ML-r²SCAN, without spin-orbit coupling, over all directions gives Sc$_2$PbO$_4$ [Pnma] a conduction-band effective mass of 0.9 m₀.